Estimated by a model fitted to DFT

When a film of Na₂Se(111) on Li₂CeP₂(0001) is calculated with ML-r2SCAN+rVV10, the work of interfacial separation is 0.42 J/m2.

When a film of Fe(110) on CaTi₂O₄(001) is calculated with ML-r2SCAN+rVV10, the work of interfacial separation is 2.76 J/m2.